Estimates, from a fitted model

Columns: ML-estimated average volume per atom [Å³]; ML-estimated total thermal conductivity [W/(cm K)]; ML-estimated enthalpy of formation [eV atom⁻¹]; ML-estimated melting temperature [K]; ML-estimated bulk modulus B [GPa]
NaVSbO5 is 12.17 0.0326 -2.1 1428 90
Rb2LiInCl6 is 26.4 0.0081 -1.9 830 22
Dy2Ga8CuO16 is 11.34 0.0345 -2.5 1870 170
Ca2IN is 22.8 0.0274 -1.4 1654 58
HfIn0.5Ga0.5 is 20.1 0.184 -0.42 1782 110
double perovskite Sr2LuIrO6 is 13.40 0.0265 -2.6 2151 160
K2PtN2 is 20.3 0.0340 -0.20 954 38
CaPdPt2S6 is 19.67 0.0421 -0.71 1229 58
CoAgSe2 is 18.99 0.0444 -0.29 1083 73
Rb2.85K0.15InP2 is 34.9 0.0086 -0.51 949 20
GeNi2P4O14 is 11.59 0.0379 -2.2 1372 80
SnPdPtF is 16.03 0.335 -1.1 1190 130
CaSb2B4O12 is 10.80 0.0395 -2.4 1401 110
Al3CoSO4F10 is 12.08 0.0286 -2.9 854 48
LuH9C4Br2O8 [Pca21] is 12.10 0.0172 -1.1 544 16
Ca6Mg3Sc5Bi9 is 27.7 0.0142 -0.79 1512 47
BaNaAlTe3 is 34.3 0.0072 -1.2 1168 23
SrAl1.6B0.4Ge3N4S4 is 17.90 0.0241 -0.9 1431 63
Ba2HfTe2Se2 is 33.0 0.0069 -1.8 1663 47
BrH6O7Rb is 11.97 0.0091 -0.72 412 17
TbCoN4 is 12.17 0.095 -0.40 1496 130
Rb7Fe6SnS12F22 is 19.47 0.0121 -2.0 653 20
PdS16O4 is 23.0 0.0289 -0.33 482 11
CrSbO2F2 is 13.63 0.0213 -2.3 1218 67